Estimated by a model fitted to DFT

HfZrO4 in Pc, La_Hf substitution paired with an extra, interstitial zirconium atom, an ordered alloy by surrogate HSE06 → equilibrium binding energy at mid-gap 1.08 eV
alpha-GaN, defect pair of a Ga self-interstitial and interstitial vanadium by ML-HSE → binding energy (positive if they attract) (Ga_i(+1) + vanadium_i(+2) → Ga_i–vanadium_i(+3)) 0.27 eV
MgO in Fm-3m, substitutional germanium on the magnesium sublattice paired with an extra, interstitial carbon atom by surrogate HSE06 (remark: shallow levels aren't counted) → ε(+3/+2) above the valence band maximum 1.99 eV
ZB GaAs, complex of titanium at a gallium site and an extra, interstitial nickel atom by estimated HSE06 → stabilization energy of the pair in Ti_Ga(+1) + Ni_i(0) → Ti_Ga–Ni_i(+1) 0.16 eV
BAs in F-43m, Ni migration by the vacancy mechanism, zinc-blende, on B's site, paired with a vacancy of B, charge 0 by estimated HSE06 → diffusion barrier 3.5 eV
bulk 2H-WS2, empty S lattice site paired with Ga substituting for W at nearest-neighbour distance by surrogate HSE06 → equilibrium binding energy at the valence band's top 1.06 eV
α-Al2O3, F substituting for O next to a single Cl interstitial by ML-predicted HSE06 (remark: shallow levels aren't counted) → +2/+1 level relative to the VBM 2.77 eV
low quartz (SiO2), substitutional F on the O site next to the vanadium interstitial by surrogate HSE06 hybrid DFT (remark: shallow levels aren't counted) → transition level above valence band (+1/0) 4.63 eV
orthorhombic Si2N2O, N_O-V_N pair by estimated HSE06 → binding energy of the complex formed via N_O(-1) + v_N(0) → N_O–v_N(-1) 0.39 eV
wurtzite BeO, nearest-neighbour configuration of substitutional Ga on the O site and Zr at a site normally held by Be by ML-estimated HSE06 → energy released by the reaction Ga_O(-1) + Zr_Be(0) → Ga_O–Zr_Be(-1) 4.01 eV
monoclinic Ga2O3, Be at a site normally held by Ga next to the Mn_i defect by estimated HSE06 → fixed-charge binding energy for Be_Ga(-1) + Mn_i(0) → Be_Ga–Mn_i(-1) 0.48 eV
cubic InP in F-43m, I_P substitution next to O on the P site by ML-HSE06 (remark: shallow levels aren't counted) → +1/0 level, VBM-referenced 1.32 eV
diamond, Cd on C's site next to Ge on C's site by ML-predicted HSE06 (remark: shallow levels aren't counted) → position of the +1/0 level above the VBM 0.5 eV
zinc-blende AlAs, Ba(i) in charge state +2 by estimated r2SCAN → kinetic barrier to long-range diffusion 1.53 eV
In2O3, mobile interstitial Bi in the +5 charge state, bixbyite by ML-estimated HSE06 → kinetic barrier to long-range diffusion 1.88 eV
wurtzite AlN, substitutional C on the N sublattice next to In replacing an Al atom by ML-HSE06 (remark: shallow levels aren't counted) → transition level above valence band (+3/+1) 0.48 eV